Estimated by a model fitted to DFT

α-Al2O3, S-on-O substitution next to a single Zr atom replacing Al / ML-HSE06 (remark: shallow levels aren't counted) / energy of the 0/-1 transition below the conduction band bottom: 1.02 eV
polar orthorhombic HfO2, Si on Hf's site next to interstitial N / ML-estimated HSE06 / complex binding energy, Si_Hf(0) + N_i(-1) → Si_Hf–N_i(-1): 1.13 eV
ZnO, Lu_Zn bound to a nearest-neighbour Zn vacancy in charge state -1, wurtzite / estimated HSE06 / migration energy: 1.49 eV
4H-SiC, Bi on the Si site paired with Sc in place of one Si atom / ML-estimated HSE06 (remark: shallow levels aren't counted) / transition level above valence band (0/-2): 2.77 eV